Approximate values: calculated results with some random noise added.

The predicted activation energy of diffusion for the germanium–vacancy pair moving on the platinum sublattice in Pt, using approximate r2SCAN, is 0.91 eV.
For a fluorine interstitial paired with a substitutional sulfur impurity at the nitrogen site in GaN, the metastable (+1/0) level's depth below the conduction band minimum expected from approximate HSE06 is 2.87 eV.
Q: What is the approximate r2SCAN relative energy of the most stable configuration found at 3.96 Å separation (q = +2, closest pair set to zero) for a substitutional fluorine impurity at the oxygen site paired with a substitutional chlorine impurity at the oxygen site in sapphire (Al2O3)? A: about 0.01 eV.
The table lists the approximate r2SCAN with hybrid band edges ΔE_c (insulator relative to the semiconductor) for the 4H-SiC/Sc0.9B0.1O1.5 interface (remark: a learned potential made the glass; this method failed a lab check: barrier for electrons) as about 0.52 eV.
The segregation energy from bulk GaAs that approximate HSE06 assigns to F as an interstitial at the interface of In0.5Ga0.5P on GaAs(001) (1.56×10¹⁴ per cm²) is -0.23 eV.
Applied to a substitutional fluorine impurity at the oxygen site paired with a substitutional carbon impurity at the oxygen site in monoclinic HfO2, approximate r2SCAN gives the relative energy of the most stable configuration found at 4.61 Å separation (q = -1, closest pair set to zero) as 0.45 eV.
Our approximate r2SCAN (Ansatz, unrelaxed, k points: 3, spin orbit: False) estimate of the change in electron Schottky barrier height for substitutional In on Si site 10, coordinated by 4 Ti and 3 Si, on the film side of the interface between Si and amorphous Ti0.50Si0.50 (wide sample 10) is about -0.01 eV.
Note on a Zr3N4(100)/CdAs2O6(10-10) junction: E_v(film) - E_v(substrate) with approximate r2SCAN+rVV10 with HSE06 band edges is about 3.51 eV.
